Estimates for ideal, clean interfaces

Crystal & Theory & Remark & Interfacial work of separation [J/m²] \\
\hline
I41md TaP(001) on Pca21 ZrO2(100) & surrogate r2SCAN+rVV10 & this method failed a lab check: work of separation & 2.94 \\
rhombohedral NiTiO3(0001)/tetragonal SrAu2O4(110) & surrogate r2SCAN+rVV10 & - & 1.93 \\
trigonal ZrTe2(0001)/hexagonal PdTe(10-10) & surrogate r2SCAN+rVV10 & - & 0.28 \\
Pnma LaBO3(101) on Cmcm Ta3N5(001) & surrogate r2SCAN+rVV10 & - & 1.38 \\
Fm-3m SrF2(110) on Pnma P2O5(100) & surrogate r2SCAN+rVV10 & - & 0.29 \\
Na(110)/O-terminated PdCoO2(0001) stack & surrogate r2SCAN+rVV10 & this method has passed no lab check, and failed one on pairs that react & 3.39 \\
Fm-3m TbTe(100) on F-43m NbRuSb(100) & surrogate r2SCAN+rVV10 & this method failed a lab check: work of separation & 1.69 \\
Im-3m Fe(110) on P4/mmm Ca3BN3(110) & surrogate r2SCAN+rVV10 & this method failed a lab check: work of separation & 1.88 \\
hexagonal Hf3Al3C5(0001)/tetragonal Gd2BiO2(101) & surrogate r2SCAN+rVV10 & - & 1.97 \\
rhombohedral PtCoO2(0001)/cubic PrMg(111) & surrogate r2SCAN+rVV10 & - & 5.32 \\
P63/mmc AuSn(10-11) on P6/mmm SrPd5(11-21) & surrogate r2SCAN+rVV10 & - & 2.67 \\
Pnma IrGe(001) on Cmcm InBr(010) & surrogate r2SCAN+rVV10 & this method failed a lab check: work of separation & 0.98 \\
P4/mbm Mo3B2(201) on Fd-3m Ca2Ta2O7(110) & surrogate r2SCAN+rVV10 & this method failed a lab check: work of separation & 1.12 \\
hexagonal Li3P(10-10)/orthorhombic Y3TaO7(110) & surrogate r2SCAN+rVV10 & - & 1 \\
cubic HfN(100)/monoclinic LuNbO4(010) & surrogate r2SCAN+rVV10 & this method failed a lab check: work of separation & 1.45 \\
V(110) on ZrO2-ended BaZrO3(001) (cubic perovskite structure) & surrogate r2SCAN+rVV10 & this method failed a lab check: a work of adhesion's change between two substrates & 1.95 \\